At the ML-r²SCAN+rVV10 level, melt-quenched amorphous Nb-Ti-Zr-O (cation ratio Nb:Ti:Zr = 55:37:8) (remark: a learned potential made the glass) shows a formation energy relative to the pure elements of -3.06 eV atom⁻¹. According to ML-r²SCAN+rVV10, amorphous Si85O15 oxynitride with 42% N (remark: a learned potential made the glass) has a formation energy relative to the pure elements of -2.11 eV atom⁻¹. According to ML-r²SCAN+rVV10, amorphous Hf57Sc26Al17 oxide (remark: a learned potential made the glass) has a formation energy relative to the pure elements of -3.68 eV atom⁻¹. According to ML-r²SCAN+rVV10, amorphous NbSeS (atomic ratio Nb:Se:S = 25:61:14) (remark: a learned potential made the glass) has a formation energy relative to the pure elements of -0.61 eV atom⁻¹. According to ML-r²SCAN+rVV10, amorphous La–B–O–N (35.3 at.% La, 10.5 at.% B, 24.9 at.% O and 29.2 at.% N) (remark: a learned potential made the glass) has a formation energy relative to the pure elements of -2.37 eV atom⁻¹. At the ML-r²SCAN+rVV10 level, amorphous In21.9Al12.4Mg7O58.6 (remark: a learned potential made the glass) shows a formation energy relative to the pure elements of -2.37 eV atom⁻¹. According to ML-r²SCAN+rVV10, amorphous Si84La9Al4B3 oxide (remark: a learned potential made the glass) has a formation energy relative to the pure elements of -3.04 eV atom⁻¹. At the ML-r²SCAN+rVV10 level, amorphous GeSbTeSe (atomic ratio Ge:Sb:Te:Se = 44:9:18:29) (remark: a learned potential made the glass) shows a formation energy relative to the pure elements of -0.03 eV atom⁻¹. According to ML-r²SCAN+rVV10, amorphous Hf26.3Si2.7Mg2.4Ta2.4O66.3 (remark: a learned potential made the glass) has a formation energy relative to the pure elements of -3.58 eV atom⁻¹. At the ML-r²SCAN+rVV10 level, amorphous La13.9Si13.5Te8.2O64.3 (remark: a learned potential made the glass) shows a formation energy relative to the pure elements of -2.87 eV atom⁻¹. At the ML-r²SCAN+rVV10 level, amorphous Si–Zr–Zn–O–N (29.1 at.% Si, 7.5 at.% Zr, 2.8 at.% Zn, 30.3 at.% O and 30.3 at.% N) (remark: a learned potential made the glass) shows a formation energy relative to the pure elements of -2.01 eV atom⁻¹. At the ML-r²SCAN+rVV10 level, amorphous GeBSe (atomic ratio Ge:B:Se = 39:25:36) (remark: a learned potential made the glass) shows a formation energy relative to the pure elements of -0.05 eV atom⁻¹.